Estimates for ideal, clean interfaces

{"formula": "Fm-3m RaF2(111) on P42/mnm FeGa3(111)", "xc": "ML-r2SCAN+rVV10", "interfacial work of separation [J m-2]": 1.02}
{"formula": "cubic Nb (100)/orthorhombic V2C (010)", "xc": "ML-r2SCAN+rVV10", "interfacial work of separation [J m-2]": 4.57}
{"formula": "cubic InSb (100)/cubic CsH (110)", "xc": "ML-r2SCAN+rVV10", "interfacial work of separation [J m-2]": 0.67}
{"formula": "KCl (001) with a K (110) overlayer", "xc": "ML-r2SCAN+rVV10", "remark": "this method failed a lab check: a work of adhesion's change between two substrates", "interfacial work of separation [J m-2]": 0.21}
{"formula": "cubic LaSb (100)/trigonal Rb2PtC2 (10-10)", "xc": "ML-r2SCAN+rVV10", "remark": "this method failed a lab check: work of separation", "interfacial work of separation [J m-2]": 0.26}
{"formula": "cubic NiMnSb (110)/hexagonal MgB2 (10-10)", "xc": "ML-r2SCAN+rVV10", "interfacial work of separation [J m-2]": 2.9}
{"formula": "P3121 AlAsO4(0001) on Fm-3m CaF2(111)", "xc": "ML-r2SCAN+rVV10", "interfacial work of separation [J m-2]": 1.18}
{"formula": "I4/mcm CuAl2(110) on I4/mmm Sr4P2O(101)", "xc": "ML-r2SCAN+rVV10", "remark": "this method failed a lab check: work of separation", "interfacial work of separation [J m-2]": 1.4}
{"formula": "cubic ZnTe (111)A/hexagonal Li3P (10-10)", "xc": "ML-r2SCAN+rVV10", "interfacial work of separation [J m-2]": 0.88}
{"formula": "hexagonal YbSi2 (11-21)/monoclinic MgV2O6 (10-1)", "xc": "ML-r2SCAN+rVV10", "remark": "this method failed a lab check: work of separation", "interfacial work of separation [J m-2]": 1.32}
{"formula": "Fm-3m NdTe(100) on R-3m SnSb2Te4(0001)", "xc": "ML-r2SCAN+rVV10", "remark": "this method failed a lab check: work of separation", "interfacial work of separation [J m-2]": 0.63}
{"formula": "hexagonal Ru (10-10)/cubic TiRu (110)", "xc": "ML-r2SCAN+rVV10", "interfacial work of separation [J m-2]": 5.34}
{"formula": "tetragonal Hf2Si (001)/hexagonal Zr (0001)", "xc": "ML-r2SCAN+rVV10", "interfacial work of separation [J m-2]": 3.99}
{"formula": "cubic Cu (111)/tetragonal AgAlS2 (101)", "xc": "ML-r2SCAN+rVV10", "remark": "this method failed a lab check: work of separation", "interfacial work of separation [J m-2]": 1.45}
{"formula": "orthorhombic Mo2C (010)/tetragonal CoF2 (100)", "xc": "ML-r2SCAN+rVV10", "remark": "this method failed a lab check: work of separation", "interfacial work of separation [J m-2]": 1.9}
{"formula": "tetragonal FePt (001)/hexagonal CuAlO2 (10-10)", "xc": "ML-r2SCAN+rVV10", "remark": "this method failed a lab check: work of separation", "interfacial work of separation [J m-2]": 1.82}
{"formula": "tetragonal W5Si3 (101)/tetragonal ZnF2 (101)", "xc": "ML-r2SCAN+rVV10", "remark": "this method failed a lab check: work of separation", "interfacial work of separation [J m-2]": 1.47}
{"formula": "P63/mmc Zr(10-11) on Pm-3m LaZn(100)", "xc": "ML-r2SCAN+rVV10", "interfacial work of separation [J m-2]": 2.77}
{"formula": "orthorhombic Fe3Al2Si4 (010)/cubic NiSi2 (111)", "xc": "ML-r2SCAN+rVV10", "interfacial work of separation [J m-2]": 3.05}
{"formula": "trigonal CaCd2As2 (0001)/cubic GeTe (111)", "xc": "ML-r2SCAN+rVV10", "interfacial work of separation [J m-2]": 0.65}
{"formula": "hexagonal Ti5Si3 (10-10)/orthorhombic OsP2 (010)", "xc": "ML-r2SCAN+rVV10", "remark": "this method failed a lab check: work of separation", "interfacial work of separation [J m-2]": 3.8}
{"formula": "monoclinic MgWO4 (010)/tetragonal BaAu2O4 (110)", "xc": "ML-r2SCAN+rVV10", "interfacial work of separation [J m-2]": 0.73}
{"formula": "rhombohedral MoB2 (01-12)/orthorhombic PdGe (011)", "xc": "ML-r2SCAN+rVV10", "interfacial work of separation [J m-2]": 2.52}
{"formula": "WO2 (111) with a RuAl (110) overlayer", "xc": "ML-r2SCAN+rVV10", "remark": "this method has passed no lab check, and failed one on pairs that react", "interfacial work of separation [J m-2]": 2.29}